Within ML-r2SCAN+rVV10, RbCuPaSe3 (Cmcm) is found to have an average electron effective mass of 7.1 m_e.

Within ML-HSE06, monoclinic Cl3IrO5 (C2/m) is found to have an estimated E_g of 1.48 eV.

A dilute Ag impurity in hexagonal Ru (P63/mmc) was studied in ML-r²SCAN, where its enthalpy of dissolution of the solute from its elemental form equals 2.03 eV.

monoclinic Ba6Ti4Bi3B9Au3(001) surface (Pm) was studied in ML-r²SCAN, where its surface energy equals 0.37 J/m^2.

amorphous SiO2/HfO2 with a mixed-oxide dipole layer (75% Pr, 25% Lu) was studied in ML-r²SCAN (remark: a learned potential made the glass; this method failed a lab check; the HfO2 is largely crystalline), where its change in threshold voltage equals -0.523 V.

N on Se's site in Sb8Se3S9 (P-1) (in the growth that favours it most) was studied in ML-r2SCAN+rVV10 with HSE06 band edges (remark: further charges may be stable), where its defect formation energy at mid-gap equals 2.30 eV.

amorphous W68Ni18Nb11Mo3 was studied in ML-r²SCAN (remark: a learned potential made the glass), where its density equals 15.84 g/cm3.

Within ML-r²SCAN, monoclinic Au2Mn3 (C2/m) is found to have a Drude plasma frequency of 3.72 eV.

Magnesium substituting for gallium in rhombohedral AlGaO3 (R32) was studied in ML-DD-RSH-CAM (remark: further charges may be stable), where its acceptor ionization energy (0/1−) equals 2.05 eV.

the Mg2Sn(110) (Fm-3m)/GaN(10-10) (P63mc) interface was studied in ML-r2SCAN+rVV10 with HSE06 band edges, where its valence band lineup (Mg2Sn measured from GaN) equals 2.42 eV.

amorphous LuTaO4/4H-SiC was studied in ML-r2SCAN with hybrid band edges (remark: a learned potential made the glass; this method failed a lab check), where its conduction band lineup (LuTaO4 measured from 4H-SiC) equals 0.37 eV.

Within ML-HSE06, monoclinic ScCa2SbO6 (C2/m) is found to have an estimated E_g of 5.63 eV.

Within ML-r2SCAN+rVV10 with HSE06 band edges, CaZn2As2(10-11) (P-3m1) contacted by CoSn2(101) (I4/mcm) (remark: this method failed a lab check) is found to have a Schottky barrier height for electrons of 1.06 eV.

monoclinic K3HSe2O8 (P21) was studied in ML-r2SCANh (remark: without LO-TO splitting), where its maximum zone-center phonon frequency (no LO-TO splitting) equals 1937 cm^-1.

Sb5Ga3Ti3O18 (C2/m) was studied in ML-HSE06, where its estimated E_g equals 3.37 eV.

Within ML-r2SCANh, tetragonal ordered Sr0.5Ca0.5TiO3 (P42mc) is found to have an electronic dielectric constant of 5.14.